Predictions of a model fitted to DFT for real and hypothetical materials (not simulated directly).

- YZr3Co2 in Fmm2: ML-DFT-r2SCAN net magnetization 0.001 μB per atom
- BaSrCoWO6 in R3m: ML-r2SCAN+U net magnetization 0.000 μB per atom
- Sc4NiRh3 in P4/mmm: ML-DFT-r2SCAN net magnetization 0.001 μB per atom
- LiGaS2 in P2/m: ML-DFT-r2SCAN net magnetization 0.000 μB per atom
- KWO2F3 in Imma: ML-DFT-r2SCAN net magnetization 0.000 μB per atom
- YFe3O6 in P2_1/c: ML-DFT-r2SCAN net magnetization 0.000 μB per atom
- LaCrPoSi6 in P-31c: ML-DFT-r2SCAN net magnetization 0.001 μB per atom
- Sr3Ag8TiP3O13 in P4/nmm: ML-r2SCAN+rVV10 net magnetization 0.000 μB per atom
- Zn3(AsO4)2 in C2/c: ML-DFT-PBEsol net magnetization 0.000 μB per atom
- UO3 in R3c: ML-r2SCAN+U net magnetization 0.000 μB per atom
- LiBa3C6 in R-3m: ML-DFT-r2SCAN net magnetization 0.001 μB per atom
- Ca4VIn2Fe4 in P4: ML-DFT-r2SCAN net magnetization 0.011 μB per atom
- Cs4Ag3AuAl3H18 in R3: ML-r2SCAN+rVV10 net magnetization 0.001 μB per atom
- Zr4Ga7PtRh16 in P1: ML-DFT-r2SCAN net magnetization 0.000 μB per atom
- Cu6Ba in P4/nmm: ML-DFT-r2SCAN net magnetization 0.000 μB per atom
- Li2PuO4 in I4/mmm: ML-r2SCAN+U net magnetization 0.002 μB per atom